Approximate values from a learned model (not simulated directly):

CoFeGaHf(100) surface (F4̄3m)
functional: ML-RPBE
E_ads of OH (RPBE): -1.39 eV